1. P63/mmc Mg(10-10) on P21/c La2Si2O7(001), fit 3: ML-r²SCAN+rVV10 (remark: this method failed a lab check) work of separation 0.95 J/m2
2. junction between β-Al₀.₂₅In₀.₂₅Ga₁.₅O₃ and β-(Al₀.₇₅Ga₀.₂₅)₂O₃ on a (010) β-In₀.₂₅Ga₁.₇₅O₃ substrate: an ML model of a dielectric-dependent hybrid + spin-orbit coupling (remark: this method failed a lab check) Ec(β-Al₁.₅Ga₀.₅O₃) - Ec(β-Al₀.₂₅In₀.₂₅Ga₁.₅O₃) 1.36 eV
3. Ac₂TeSe₂ (I-42d), temperature: 300: ML-r2SCAN isotropic average of the lattice thermal conductivity tensor at 300 K without isotopic disorder (phonon Boltzmann equation, r2SCAN meta-GGA) 1.57 W m⁻¹ K⁻¹
4. FeSc₂Mo₃O₁₂ (11-1) (C2): ML-r2SCAN surface energy γ 0.79 J/m2